Calculated results with some random noise added

Crystal & Symmetry & Case & Theory & Result \\
\hline
hafnon (HfSiO$_4$) & - & N on the O site adjacent to an O vacancy & approximate DFT-HSE06 & binding energy (positive if they attract) (N_O(-1) + v_O(-2) → N_O–v_O(-3)) -0.42 eV \\
β-Ga$_2$O$_3$ & - & Ca on the Ga site adjacent to an O vacancy & approximate DFT-HSE06 & binding energy (positive if they attract) (Ca_Ga(-1) + v_O(0) → Ca_Ga–v_O(-1)) 0.37 eV \\
wurtzite ZnO & P63mc & interstitial H next to interstitial H & approximate DFT-HSE06 & binding energy (positive if they attract) (between neutral defects) 0.74 eV \\
α-quartz SiO2 & P3221 & C on O's site next to C on Si's site & approximate DFT-HSE06 & binding energy (positive if they attract) (between neutral defects) 2.5 eV \\
monoclinic ZrO2 & P21/c & Ca on Zr's site next to Si on Zr's site & approximate DFT-HSE06 & binding energy (positive if they attract) (Ca_Zr(-2) + Si_Zr(0) → Ca_Zr–Si_Zr(-2)) 0.56 eV \\
Si-I & - & substitutional N atom adjacent to a substitutional Se atom & approximate DFT-HSE06 & binding energy (positive if they attract) (N_Si(0) + Se_Si(+1) → N_Si–Se_Si(+1)) 2.49 eV \\
bixbyite In$_2$O$_3$ & - & Mg on the In site adjacent to N on the O site & approximate DFT-HSE06 & binding energy (positive if they attract) (Mg_In(-1) + N_O(0) → Mg_In–N_O(-1)) -0.31 eV \\
wurtzite AlN & P6$_3$mc & Ga on the Al site adjacent to the H interstitial & approximate DFT-HSE06 & binding energy (positive if they attract) (Ga_Al(0) + H_i(-1) → Ga_Al–H_i(-1)) 0.22 eV \\
m-HfO$_2$ & - & Ba on the Hf site adjacent to Y on the Hf site & approximate DFT-HSE06 & binding energy (positive if they attract) (Ba_Hf(-2) + Y_Hf(-1) → Ba_Hf–Y_Hf(-3)) 0.03 eV \\
HfZrO$_4$ & Pc & F on the O site adjacent to Ga on the Hf site, long-range-ordered alloy & approximate DFT-HSE06 & binding energy (positive if they attract) (between neutral defects) 5.42 eV \\
wurtzite GaN & - & Sc on the Ga site adjacent to Zn on the Ga site & approximate DFT-HSE06 & binding energy (positive if they attract) (Sc_Ga(0) + Zn_Ga(-1) → Sc_Ga–Zn_Ga(-1)) 0.54 eV \\
A-La$_2$O$_3$ & - & Y on the La site adjacent to an O vacancy & approximate DFT-HSE06 & binding energy (positive if they attract) (Y_La(0) + v_O(+2) → Y_La–v_O(+2)) 0.21 eV \\